Crystal	Symmetry	Method	Incompressibility [GPa]
CrFe2Si12	Ibam, No. 72	ML-DFT-r2SCAN	150